Surrogate-model predictions

| formula | space group | case | method | association energy for P_O′ + Sc_Hf′ ⇌ (P_O–Sc_Hf)′′ (positive = bound) [eV] |
|---|---|---|---|---|
| monoclinic HfO2 | P21/c | P on O's site next to Sc on Hf's site | ML-estimated DFT-HSE06 | -0.16 |